Estimates for ideal, clean interfaces

Within ML-r2SCAN+rVV10, R3m InSe(0001) on P63/mmc K3Bi(0001) is found to have an interface separation energy of 0.34 J/m^2.

the NiSi(001)/SrZn2P2(10-11) interface was studied in ML-r2SCAN+rVV10 (remark: this method failed a lab check: work of separation), where its interface separation energy equals 1.45 J/m^2.

the Cu2GeTe3(101)/CaAgP(0001) interface was studied in ML-r2SCAN+rVV10 (remark: this method failed a lab check: work of separation), where its interface separation energy equals 0.89 J/m^2.

Within ML-r2SCAN+rVV10, the LaGa2(10-12)/CuPN2(101) interface (remark: this method failed a lab check: work of separation) is found to have an interface separation energy of 3.27 J/m^2.

Within ML-r2SCAN+rVV10, the RuAl(111)/Sb2TeSe2(0001) interface (remark: this method failed a lab check: work of separation) is found to have an interface separation energy of 2.52 J/m^2.

Within ML-r2SCAN+rVV10, the BaF2(110)/Sr2In2O5(100) interface is found to have an interface separation energy of 1.43 J/m^2.

Within ML-r2SCAN+rVV10, Fm-3m LaMg3(100) on Fd-3m LiZn(111) is found to have an interface separation energy of 1.4 J/m^2.

P63/mmc Ti(10-11) on Pm-3m NbRh3(110) was studied in ML-r2SCAN+rVV10, where its interface separation energy equals 5.58 J/m^2.

F-43m TiPtSn(110) on P-3m1 HfS2(0001) was studied in ML-r2SCAN+rVV10, where its interface separation energy equals 0.82 J/m^2.

the CsS(101)/RbSmO2(10-14) interface was studied in ML-r2SCAN+rVV10, where its interface separation energy equals 0.38 J/m^2.

the CuAl(001)/SrMg2Bi2(0001) interface was studied in ML-r2SCAN+rVV10 (remark: this method failed a lab check: work of separation), where its interface separation energy equals 1.47 J/m^2.

the Li(110)/HfMo2(111) interface was studied in ML-r2SCAN+rVV10, where its interface separation energy equals 2.43 J/m^2.

Within ML-r2SCAN+rVV10, the KNdS2(10-11)/MgCl2(0001) interface is found to have an interface separation energy of 0.17 J/m^2.

Pm-3m LaPb3(100) on Fm-3m MgS(100) was studied in ML-r2SCAN+rVV10 (remark: this method failed a lab check: work of separation), where its interface separation energy equals 0.64 J/m^2.

the HfTe5(010)/Pt2Si(101) interface was studied in ML-r2SCAN+rVV10, where its interface separation energy equals 0.87 J/m^2.

Within ML-r2SCAN+rVV10, the Cd(0001)/CaSb2O6(10-12) interface (remark: this method failed a lab check: work of separation) is found to have an interface separation energy of 0.98 J/m^2.

the CuCrO2(1-102)/AgAlSe2(101) interface was studied in ML-r2SCAN+rVV10, where its interface separation energy equals 1.29 J/m^2.

Within ML-r2SCAN+rVV10, the ZrB2(0001)/NaScO2(10-11) interface (remark: this method failed a lab check: work of separation) is found to have an interface separation energy of 1.65 J/m^2.

the MgSb2O6(001)/FeF2(001) interface was studied in ML-r2SCAN+rVV10, where its interface separation energy equals 2.65 J/m^2.

the tetragonal MoO2(001)/V2AlC(0001) interface was studied in ML-r2SCAN+rVV10, where its interface separation energy equals 3.78 J/m^2.

the Ca(111)/Ti6O(0001) interface was studied in ML-r2SCAN+rVV10, where its interface separation energy equals 2.19 J/m^2.

the HfSi(110)/Si(110) interface was studied in ML-r2SCAN+rVV10 (remark: this method failed a lab check: work of separation), where its interface separation energy equals 2.59 J/m^2.

Within ML-r2SCAN+rVV10, the Ag2ZnSiS4(010)/CaMg2As2(10-11) interface is found to have an interface separation energy of 0.63 J/m^2.

Within ML-r2SCAN+rVV10, the Cu2CdSnTe4(101)/ScVO4(100) interface is found to have an interface separation energy of 0.33 J/m^2.